ML estimates for known or invented materials (not simulated directly).

| Formula | Space group | Theory | Result |
|---|---|---|---|
| Ca₃Mg₈Ga₄Ag₆ | #136 | ML-DFT (r2SCAN) | colour CIELAB (L*) 87.6 |
| KTa₆C₃S₆ | #12 | ML-DFT (r2SCAN) | highest plasma frequency 4.24 eV |